Surrogate-model predictions for possibly hypothetical materials (not first-principles results):

Compound; Symmetry; Case; Method; Remark; Result
rhombohedral BaIn2Te2; R-3m, No. 166; -; ML-optB86b-vdW; -; estimated E_gap 0.6 eV
rhombohedral Mn8Al5Mo12Se24S16; R3m, No. 160; N_Se, in the growth that favours it most; ML-r²SCAN+rVV10 with HSE06 band edges; further charges may be stable; defect formation energy E^f for a mid-gap Fermi level 1.9 eV
cubic Ti3MgC4; Pm-3m, No. 221; Ti/Mg site exchange, charge: 0; ML-r²SCAN; -; E_f (close antisite pair) -0.1 eV
Zr10Ni8IrRh; P4/mmm; -; ML-r²SCAN; -; estimated E_gap 0.0 eV
La3In on AlN(000-1); -; -; ML-r²SCAN with HSE06 band edges; this method failed a lab check; n-type Schottky barrier 2.3 eV
(21-30) hexagonal CuS surface; P6_3/mmc, No. 194; -; ML-r²SCAN; -; work function Φ 5.4 eV
(0 1 0) monoclinic Sb2CdGeSePo3 surface; Cm, No. 8; from the bulk band edges; ML-r²SCAN; -; VBM depth below vacuum 4.6 eV
Ba16ZrGe7S32; P1; -; ML-r²SCAN; -; r2SCAN high-frequency relative permittivity 5.0
ErPt3 contact to c-BN(001); -; -; ML-r²SCAN; -; interface energy 3.9 J m-2
(1 0 0) tetragonal Mg2Co5CuB2 surface; P4/mbm, No. 127; -; ML-RPBE; -; RPBE adsorption energy of O -1.1 eV
orthorhombic Cs2AgNbS4; Fddd, No. 70; -; ML-r²SCAN and r²SCAN+rVV10; -; low-frequency dielectric constant 6.5
In0.625Al0.0625Ga0.3125As–In0.625Al0.375P heterointerface on a (001) InP substrate; -; -; ML-HSE06 + spin-orbit coupling; this method failed a lab check; valence band step from In0.625Al0.375P to In0.625Al0.0625Ga0.3125As 0.5 eV
ThMn6Ga2H4; P6/mmm; -; ML-r²SCAN; -; bulk elastic modulus 88 GPa
P63/mmc LaSeF(10-14) on C2/m Ga2O3(100), fit 2; -; -; ML-r²SCAN+rVV10; this method failed a lab check; W_sep 0.7 J m-2
amorphous S48Y41Ta11 oxide; -; -; ML-r²SCAN; a learned potential made the glass; estimated bandgap with tail states 4.0 eV
orthorhombic Ba3UTe7; Imm2, No. 44; -; ML-HSE06; -; estimated E_gap 0.5 eV
cubic Mg2YbRuO6; Fm-3m, No. 225; -; ML-r²SCAN; -; bulk elastic modulus 173 GPa
C5H5Br3GaN; P21/c; -; ML-r²SCAN+rVV10; -; shear modulus of elasticity 4.7 GPa
cubic InAl3P4; P-43m, No. 215; V_In^{0}, In-rich; ML-r²SCAN; -; formation energy 4.8 eV
monoclinic Ge2RuO5; C2/m, No. 12; V_O^{0}, O-rich; ML-r²SCAN+U; -; formation energy 3.1 eV
cubic NiSeO; P2_13, No. 198; at 300 K; ML-r²SCAN; -; k_L (no isotope scattering) 7 W/m-K
(11-20) rhombohedral YIn2N3 surface; R3m, No. 160; -; ML-r²SCAN; -; surface energy γ 1.4 J m-2
amorphous SiO2/HfO2 stack with an oxide layer whose cations are 50% barium and 50% molybdenum; -; -; ML-r²SCAN; "a learned potential made the glass; this method failed a lab check; the HfO2 is largely crystalline"; V_t shift -0.85 V
rhombohedral NiTeO3; R3m, No. 160; -; ML-r²SCAN; -; average electron effective mass 1.3 m_0
(0 1 0) monoclinic BaMoCoSi2 surface; C2/m, No. 12; -; ML-r²SCAN; -; work function Φ 2.8 eV
PbTiO3–Ba0.5Pb0.5SnO3 heterointerface on a (001) CaZrO3 substrate; -; -; an ML model of a dielectric-dependent hybrid + spin-orbit coupling; this method failed a lab check; conduction band step from PbTiO3 to Ba0.5Pb0.5SnO3 -0.3 eV
amorphous Co-Zr-Si (24 at.% Zr and 12 at.% Si, balance Co); -; -; ML-r²SCAN; "a learned potential made the glass; the modulus is about 15% above a fully relaxed glass's"; E-modulus 140 GPa
amorphous MgZrON (23.8 at.% Mg, 22 at.% Zr, 27.1 at.% O and 27.1 at.% N); -; -; ML-r²SCAN with HSE06's shift; "a learned potential made the glass; this method failed a lab check"; estimated Tauc band gap 3.2 eV
monoclinic Li2CdTe2; P2_1/c, No. 14; -; ML-DD-RSH-CAM with spin-orbit coupling; -; estimated E_gap 2.8 eV
V2CoPd6Pt3; Pnma; -; ML-r²SCAN; -; heat of formation -0.3 eV per atom
W3Tc/SiO2 gate stack; -; -; ML-r²SCAN; "a learned potential made the glass; this method failed a lab check"; effective gate work function φ_m,eff 4.2 eV
rhombohedral KNaSn2I6; R3, No. 146; -; ML-HSE06; -; estimated E_gap 2.0 eV